Estimates, from a fitted model

# ML-estimated E_g [eV]; ML-estimated thermal expansion coefficient [10⁻⁶/K]; ML-estimated total thermal conductivity [W/(m K)]; ML-estimated Young modulus [gigapascals]
NaSc2Cd4Sb3O15: 3.56 9.7 2.7 160
BaPH$_3$O$_5$: 7.02 20.5 1.3 51
Cs$_{0.12}$Na$_{1.88}$CdSnS$_4$: 2.59 15.6 1.7 28
K$_2$Si$_2$Hg$_3$S$_8$: 2.87 18.8 0.60 34
CaPtN$_2$O$_7$: 2.86 22.0 1.9 50
AgKS: 1.87 26.9 1.1 41
CuCa2O4: 1.28 13.2 4.0 130
SmAgTe2: 1.11 14.1 0.9 56
Cs3Cr(SeH)6 [R-3c]: 1.74 27.1 0.77 16
NaAlFe$_2$O$_5$: 2.06 10.3 6.8 160
Te(IO)$_2$: 1.94 27.8 1.0 28
KSrNbO$_4$: 4.68 15.4 1.8 90
I0.8Cl0.2: 1.40 55.4 0.62 12
Cs$_{0.08}$K$_{0.92}$AuS$_2$O$_8$: 2.64 23.6 2.6 40
Rb$_4$BaCr$_2$S$_6$F$_{14}$: 2.42 28.0 0.8 26
GaSe0.12Te0.88: 1.56 13.2 4.3 42
Sn$_3$Nb$_2$W$_4$S$_{16}$: 1.10 10.6 2.4 75
CaSr$_2$(PO$_4$)$_2$: 7.38 13.3 1.9 120
CaC$_2$(ON)$_2$: 4.70 16.5 4.4 76
K$_{13}$Sb$_4$N$_{10}$Cl$_3$: 2.34 27.7 1.4 34
Na$_2$BiO$_3$: 1.88 22.1 2.0 90
CaLa$_2$Cu$_{1.9}$Co$_{0.1}$O$_6$: 1.66 13.7 3.0 170
Sr$_{0.75}$Eu$_{0.25}$Mn$_2$P$_2$: 0.66 14.5 2.9 90
Dy$_4$AlBiS$_9$ [Aea2, #41]: 2.06 11.3 0.77 80
NaTlCdS$_2$: 2.19 19.7 0.8 41
Al$_{0.76}$In$_{0.24}$N: 4.03 4.4 20 260
Al0.06Cd0.94Sb0.1Te0.9: 1.32 6.7 1.5 39
K$_2$PdBr$_{2.89}$Cl$_{1.11}$: 1.70 43.9 1.0 19
K2PdSe8: 1.50 28.0 0.9 23
CeK4P12: 1.30 22.0 1.9 36
Al$_{1.7}$Ga$_{0.3}$O$_3$: 7.98 6.6 11 370
NaIn$_{4.5}$Al$_{0.5}$S$_8$ [Fd-3m, #227]: 2.31 13.5 1.7 61